ML-r²SCAN+rVV10 predicts that the CuBr bilayer (remark: this method failed a lab check) has a separation energy per unit area of 0.279 J/m^2.
ML-r²SCAN+rVV10 predicts that the IrI3 bilayer (remark: this method failed a lab check) has a separation energy per unit area of 0.251 J/m^2.
ML-r²SCAN+rVV10 gives the Ag2ClF(H2O) bilayer (remark: this method failed a lab check) a separation energy per unit area of 0.595 J/m^2.
ML-r²SCAN+rVV10 predicts that the InSe bilayer (remark: this method failed a lab check) has a separation energy per unit area of 0.240 J/m^2.
ML-r²SCAN+rVV10 gives the TiNBr bilayer (remark: this method failed a lab check) a separation energy per unit area of 0.245 J/m^2.
ML-r²SCAN+rVV10 predicts that the GaNH3F3 bilayer (remark: this method failed a lab check) has a separation energy per unit area of 0.538 J/m^2.
ML-r²SCAN+rVV10 gives the TaSiTe3 bilayer (remark: this method failed a lab check) a separation energy per unit area of 0.321 J/m^2.
ML-r²SCAN+rVV10 predicts that bilayer SnSe (remark: this method failed a lab check) has a separation energy per unit area of 0.494 J/m^2.
ML-r²SCAN+rVV10 gives the AsS2 bilayer (remark: this method failed a lab check) a separation energy per unit area of 0.286 J/m^2.
ML-r²SCAN+rVV10 predicts that the NbNiTe5 bilayer (remark: this method failed a lab check) has a separation energy per unit area of 0.351 J/m^2.
ML-r²SCAN+rVV10 gives the Zr2PS2 bilayer (remark: this method failed a lab check) a separation energy per unit area of 0.327 J/m^2.
ML-r²SCAN+rVV10 predicts that the HfNBr bilayer (remark: this method failed a lab check) has a separation energy per unit area of 0.254 J/m^2.
ML-r²SCAN+rVV10 predicts that bilayer AgNH3Br (remark: this method failed a lab check) has a separation energy per unit area of 0.325 J/m^2.
ML-r²SCAN+rVV10 gives bilayer AgIO3 (remark: this method failed a lab check) a separation energy per unit area of 0.739 J/m^2.
ML-r²SCAN+rVV10 gives the Na3TeS3(SH) bilayer (remark: this method failed a lab check) a separation energy per unit area of 0.290 J/m^2.
ML-r²SCAN+rVV10 gives the AlSiTe3 bilayer (remark: this method failed a lab check) a separation energy per unit area of 0.246 J/m^2.